## (010) KCaWReO8 surface (space group No. 13), from the bulk band edges
ML-HSE06 results
ionisation energy: 7.65 eV

## (100) BaLa2NbN4F surface (space group No. 140), from the bulk band edges
ML-HSE06 results
ionisation energy: 3.19 eV

## (110) chalcopyrite MgGeP2 surface, from the bulk band edges
ML-HSE06 results
ionisation energy: 5.72 eV

## (011) YTaSb2O7 surface (space group No. 20), from the bulk band edges
ML-HSE06 results
ionisation energy: 6.57 eV